| formula | space group | case | functional | remark | result |
|---|---|---|---|---|---|
| W2C(101)/Ni(001) interface | - | - | ML-r²SCAN+rVV10 | this method failed a lab check | W_sep 4.49 J/m2 |
| cubic FeY3 (100) | Pm-3m, no. 221 | - | ML-r²SCAN | - | surface energy 0.93 J/m2 |
| amorphous 70.4HfO2-23.5Al2O3-6.2SiO2 (mol%) | - | - | ML-r²SCAN+rVV10 | a learned potential made the glass | material density 7.20 g cm⁻³ |
| monoclinic FeTlSrO4 | P2_1/m, no. 11 | - | ML-r²SCAN+U | - | shear modulus G 21.7 GPa |
| tetragonal MgAg2Te | P4/mmm, no. 123 | - | ML-r²SCAN+rVV10 | - | bulk modulus 65 GPa |
| tetragonal InB3P4 | P-42m, no. 111 | - | ML-HSE06+D3 | - | formation enthalpy -0.15 eV/atom |
| tetragonal GaAl3GeC2 | I4/mmm, no. 139 | - | ML-r²SCAN | - | predicted VBM–CBM gap 0.00 eV |
| cubic W2ReNp3Sr2Ba4O18 | Fm-3m, no. 225 | - | ML-r²SCAN | - | shear modulus G 68 GPa |
| SmInMo3O12 | Pbcn | Mo and Sm on each other's sites, charge: 0 | ML-r²SCAN | - | close anti-site pair energy 4.38 eV |
| PbZrO3/Ba0.5Sr0.5Hf0.25Sn0.75O3 on LaYO3(001) | - | - | an ML model of a dielectric-dependent hybrid + SOC | this method failed a lab check | valence band offset (first layer relative to the second layer) 1.17 eV |
| monoclinic Y6ZnO15P2 | C2, no. 5 | lithium-on-zinc substitution (LiZn) | ML-HSE06 | further charges may be stable | acceptor ionization energy (1-/0) 0.86 eV |
| Ba2SrMg6Zn4Cu | P42/mmc | - | ML-r²SCAN | - | formation enthalpy -0.10 eV/atom |
| Co2SrO4 | I4/mmm | Li on Sr's site | ML-r²SCAN with HSE06 band edges | further charges may be stable | acceptor ionization energy (1-/0) 0.65 eV |
| Tl3Nb on amorphous HfO2 with 4.5 O/nm² between them | - | - | ML-r²SCAN | a learned potential made the glass | W_sep (unrelaxed) 2.19 J/m2 |
| amorphous Hf0.55Si0.45O1.217N0.522 | - | - | ML-r²SCAN with HSE06's shift | a learned potential made the glass; this method failed a lab check | predicted Tauc-plot optical bandgap 4.17 eV |
| CuGaSnS4 | P-1 | - | ML-r²SCAN+rVV10 | - | bulk modulus 49.4 GPa |
| NaCl(110)/Pt(111) interface | - | - | ML-r²SCAN+rVV10 with HSE06 band edges | - | electron Schottky barrier 3.46 eV |
| tetragonal ordered Zn0.75Cd0.25Se | I-42m, no. 121 | selenium self-interstitial (Se_i) | ML-HSE06 | further charges may be stable | E(0/1+) - E_VBM 0.36 eV |
| trigonal Al3LiSiAs2 | P3m1, no. 156 | Li/Si site exchange, charge: 0 | ML-r²SCAN | - | close anti-site pair energy 1.68 eV |
| Ge(001)–TaPt3 interface | - | - | ML-r²SCAN with HSE06 band edges | this method failed a lab check | electron Schottky barrier 0.59 eV |
| ScMgRh2 | P4/mmm | (001) surface | ML-BEEF-vdW, on RPBE's structures | - | E_ads(H) from BEEF-vdW -0.62 eV |
| LiCd2NpN4 | I4/mmm | - | ML-r²SCAN | - | predicted VBM–CBM gap 0.06 eV |
| cubic TaCr3C4 (110) | Pm-3m, no. 221 | - | ML-r²SCAN | - | DFT-r2SCAN adsorption energy of atomic oxygen -0.60 eV |
| rhombohedral magnesium orthovanadate (Mg3V2O8) | R-3m, no. 166 | - | ML-DD-RSH-CAM with spin-orbit coupling | - | predicted VBM–CBM gap 6.87 eV |
| hexagonal NpNaCsF6 | P6_3/mmc, no. 194 | - | ML-r²SCAN | - | electron band mass 37 m₀ |
| monoclinic BeYAsSe | C2/m, no. 12 | neutral selenium vacancy (VSe), Se-rich limit | ML-r²SCAN+rVV10 | - | energy of formation 4.48 eV |
| triclinic ordered In0.5Ga0.5Sn2Pt5 | P1, no. 1 | - | ML-r²SCAN | - | plasma energy 3.26 eV |
| V2AlC | P63/mmc | Al migration by the vacancy mechanism, path: the easiest | ML-r²SCAN on a learned potential's paths | - | barrier height for migration 0.77 eV |
| Co79La21 glass | - | - | ML-r²SCAN | a learned potential made the glass | formation energy 0.06 eV/atom |
| trigonal Hf12P7Ga2 (0001) | P-3, no. 147 | - | ML-RPBE | - | RPBE adsorption energy of O -3.05 eV |
| C | Fd-3m | Al on C's site | ML-DD-RSH-CAM | further charges may be stable | acceptor ionization energy (1-/0) 1.20 eV |
| orthorhombic SnInCsBr6 | Amm2, no. 38 | - | ML-HSE06 | - | predicted VBM–CBM gap 2.88 eV |